Values estimated by a neural network for possibly hypothetical materials (not simulated directly).

With ML-r2SCAN+rVV10, we obtain for amorphous Si88N12 at 2.535 g/cm³ (remark: a learned potential made the glass) an elastic modulus (E) of 133 GPa.

Calculations on amorphous Al53Te29B18 oxynitride with 39% N with ML-r2SCAN+rVV10 (remark: a learned potential made the glass) yield an elastic modulus (E) of 108 GPa.

With ML-r2SCAN+rVV10, we obtain for amorphous SiCN:H (11 at.% Si, 47 at.% C, 21 at.% N and 21 at.% H, mass density 3.048 g cm⁻³) (remark: a learned potential made the glass) an elastic modulus (E) of 406 GPa.

With ML-r2SCAN+rVV10, we obtain for amorphous Hf74Y20Fe6 oxide (remark: a learned potential made the glass) an elastic modulus (E) of 139 GPa.

With ML-r2SCAN+rVV10, we obtain for amorphous SiC:H (61 at.% Si, 30 at.% C and 9 at.% H, mass density 1.760 g cm⁻³) (remark: a learned potential made the glass) an elastic modulus (E) of 71 GPa.

With ML-r2SCAN+rVV10, we obtain for amorphous SiTeSe (atomic ratio Si:Te:Se = 50:36:14) (remark: a learned potential made the glass) an elastic modulus (E) of 29.1 GPa.

Calculations on amorphous Mg21.2Si20.4O51.4N7 with ML-r2SCAN+rVV10 (remark: a learned potential made the glass) yield an elastic modulus (E) of 113 GPa.

With ML-r2SCAN+rVV10, we obtain for amorphous Si25In11.2O57.4N6.4 (remark: a learned potential made the glass) an elastic modulus (E) of 86 GPa.